Surrogate-model predictions

crystal, symmetry, case, method, result
theta-Al2O3, C2/m, substitutional Sc on the Al site with the Mn-on-Al substitution as its nearest neighbour, estimated HSE06, binding energy associated with Mn_Al(+2) + Sc_Al(0) → Mn_Al–Sc_Al(+2) 0.06 eV
zinc-blende BN, -, C in place of one B atom paired with Cu at a B site, estimated HSE06, energy gain upon C_B(+1) + Cu_B(0) → C_B–Cu_B(+1) 0.52 eV
rutile TiO2, -, B on Ti's site next to N on O's site, ML-HSE06, reaction energy gain for B_Ti(-1) + N_O(+7) → B_Ti–N_O(+6) 2.09 eV
zircon-type HfSiO4, -, Si_O substitution paired with Zn replacing a Si atom, estimated HSE06, binding energy at E_F = the valence band's top 3.23 eV